Properties predicted by machine learning for possibly hypothetical materials

| Formula | Symmetry | Case | Method | Remark | Result |
|---|---|---|---|---|---|
| Hf | P63/mmc | dilute Cu solute | ML-r²SCAN | - | solution enthalpy referenced to the pure solute element 0.7 eV |
| non-crystalline Si<sub>0.79</sub>Ta<sub>0.14</sub>La<sub>0.07</sub>O<sub>1.505</sub>N<sub>0.353</sub> | - | - | ML-r²SCAN | a learned potential made the glass | formation energy per atom -2.5 eV per atom |
| TcSc<sub>3</sub>Zn<sub>4</sub>Hg<sub>8</sub>F<sub>28</sub> | Pm, #6 | (011) slab | ML-r²SCAN | - | surface formation energy 0.3 J m⁻² |
| Sc<sub>2</sub>LuYO<sub>6</sub> | Pmc2<sub>1</sub>, #26 | - | ML-r²SCAN | - | ε<sub>∞</sub> (r2SCAN) 4.4 |
| Hg in Cu at 500 K | - | - | ML-r²SCAN | - | grain-boundary segregation free energy ΔG<sub>seg</sub> -0.5 eV |
| OsCuO<sub>3</sub> | Pnma, #62 | Cu–Os antisite pair, charge: 0 | ML-r²SCAN | - | site-exchange energy for two neighboring atoms 1.3 eV |
| WNb<sub>15</sub>N<sub>16</sub> | Im-3m, #229 | (110) slab | an ML model of the study of adsorption in HSE06 (starting from r2SCAN's structures) | - | OH adsorption energy (HSE06) -1.5 eV |
| amorphous Si66Y17Al17 oxynitride with 5% N | - | - | an ML model of a learned potential | - | dens. 2.8 g/cm3 |
| a-Ga<sub>81</sub>Ni<sub>14</sub>Ti<sub>5</sub> (at.%) | - | - | ML-r²SCAN | a learned potential made the glass | dens. 6.5 g/cm3 |
| F-43m TmNiSb(110) on F-43m ZnTe(110) | - | - | ML-r2SCAN+rVV10 | this method failed a lab check | interface separation energy 1.6 J m⁻² |
| monolayer PtS2 on IrO2(110) | - | - | ML-r2SCAN+rVV10 with HSE06 band edges | this method failed a lab check | n-type SBH 1.4 eV |
| Cd<sub>2</sub>As<sub>3</sub>Se | Pm, #6 | - | ML-r²SCAN | - | G 18 GPa |